Estimated by a model fitted to DFT

Task: estimate the ML-estimated r²SCAN+rVV10 result for a Re(10-10)/Ca2Ge(100) stack (remark: this method failed a lab check: work of separation).
Answer: work of separation 1.9 J/m²

Task: estimate the ML-estimated r²SCAN+rVV10 result for a SrMg(110)/CuGaTe2(110) stack (remark: this method failed a lab check: work of separation).
Answer: work of separation 1.5 J/m²

Q: What does ML-estimated r²SCAN+rVV10 give for a MgAu(110)/Hf3AlN(001) stack?
A: The work of separation is 2.3 J/m².

Task: estimate the ML-estimated r²SCAN+rVV10 result for Cmcm ScSi(010) on I4/mmm TiGa3(101).
Answer: work of separation 2.1 J/m²

Q: What does ML-estimated r²SCAN+rVV10 give for corundum-type Ga2O3(11−20) with a Sn(100) overlayer (remark: this method failed a lab check: a work of adhesion's change between two substrates)?
A: The work of separation is 0.6 J/m².

Q: What does ML-estimated r²SCAN+rVV10 give for a Tm(10-11)/hexagonal MoTe2(0001) stack (remark: this method failed a lab check: work of separation)?
A: The work of separation is 1.8 J/m².

Task: estimate the ML-estimated r²SCAN+rVV10 result for P63/mmc Mg(0001) on Amm2 BaTiO3(100) (remark: this method failed a lab check: work of separation).
Answer: work of separation 1.3 J/m²

Task: estimate the ML-estimated r²SCAN+rVV10 result for an YP(100)/Ta2Si(101) stack.
Answer: work of separation 2.3 J/m²

Q: What does ML-estimated r²SCAN+rVV10 give for a Ti(10-10)/hexagonal Co(0001) stack?
A: The work of separation is 4.8 J/m².

Q: What does ML-estimated r²SCAN+rVV10 give for a MgO(100)/CdSnAs2(110) stack?
A: The work of separation is 0.4 J/m².

Q: What does ML-estimated r²SCAN+rVV10 give for Mo2N(100) with a Pt(111) overlayer (remark: this method has passed no lab check, and failed one on pairs that react)?
A: The work of separation is 4 J/m².

Task: estimate the ML-estimated r²SCAN+rVV10 result for KTaO3(110) with a Sc(0001) overlayer (remark: this method failed a lab check: a work of adhesion's change between two substrates).
Answer: work of separation 2.4 J/m²

Task: estimate the ML-estimated r²SCAN+rVV10 result for a Co2MnGe(100)/Ta2C(0001) stack.
Answer: work of separation 5.4 J/m²

Task: estimate the ML-estimated r²SCAN+rVV10 result for a CuSe2(101)/Au(110) stack.
Answer: work of separation 1.3 J/m²

Task: estimate the ML-estimated r²SCAN+rVV10 result for a Ti2C(111)/Au(111) stack.
Answer: work of separation 4.2 J/m²

Task: estimate the ML-estimated r²SCAN+rVV10 result for NaTaO3(120) with a Cu(111) overlayer (remark: this method failed a lab check: a work of adhesion's change between two substrates).
Answer: work of separation 0.7 J/m²

Q: What does ML-estimated r²SCAN+rVV10 give for P6/mmm NdGa2(10-12) on P4/mbm Nb3B2(111)?
A: The work of separation is 3.3 J/m².

Task: estimate the ML-estimated r²SCAN+rVV10 result for a Ti3InN(100)/Li3Sb(100) stack (remark: this method failed a lab check: work of separation).
Answer: work of separation 1.5 J/m²

Task: estimate the ML-estimated r²SCAN+rVV10 result for a LiZn(100)/PrMg2(110) stack.
Answer: work of separation 1.7 J/m²

Task: estimate the ML-estimated r²SCAN+rVV10 result for a LaS(100)/Mg3Sb2(0001) stack (remark: this method failed a lab check: work of separation).
Answer: work of separation 1.1 J/m²

Task: estimate the ML-estimated r²SCAN+rVV10 result for a Nb(100)/BaSnF6(11-20) stack (remark: this method failed a lab check: work of separation).
Answer: work of separation 2.3 J/m²

Task: estimate the ML-estimated r²SCAN+rVV10 result for a tetragonal MoO2(100)/TiSi(210) stack.
Answer: work of separation 1.9 J/m²

Q: What does ML-estimated r²SCAN+rVV10 give for a SrTl(111)/B13C2(0001) stack?
A: The work of separation is 2.6 J/m².

Q: What does ML-estimated r²SCAN+rVV10 give for Pm-3m NbRh3(110) on Pm-3m HfRu(110)?
A: The work of separation is 4.7 J/m².

Task: estimate the ML-estimated r²SCAN+rVV10 result for a Cd(10-11)/Co2Al9(101) stack.
Answer: work of separation 2 J/m²

Task: estimate the ML-estimated r²SCAN+rVV10 result for Pm-3m CoGa(110) on P63mc ZnO(11-20) (remark: this method failed a lab check: work of separation).
Answer: work of separation 1.3 J/m²

Task: estimate the ML-estimated r²SCAN+rVV10 result for Pm-3m BaZrO3(100) on Fm-3m SrO(100).
Answer: work of separation 1.1 J/m²

Q: What does ML-estimated r²SCAN+rVV10 give for a TiGe2(111)/Zr3GeO8(001) stack (remark: this method failed a lab check: work of separation)?
A: The work of separation is 0.7 J/m².

Task: estimate the ML-estimated r²SCAN+rVV10 result for a VTc(110)/TaMoN(001) stack.
Answer: work of separation 3.1 J/m²

Task: estimate the ML-estimated r²SCAN+rVV10 result for R-3m Pt2Te3(0001) on P63/mmc Sc2O2S(0001) (remark: this method failed a lab check: work of separation).
Answer: work of separation 0.3 J/m²

Task: estimate the ML-estimated r²SCAN+rVV10 result for a SiC(110) [F-43m]/CuPN2(101) stack.
Answer: work of separation 3.2 J/m²

Task: estimate the ML-estimated r²SCAN+rVV10 result for a Mn2Au(001)/YPd3(110) stack.
Answer: work of separation 3.3 J/m²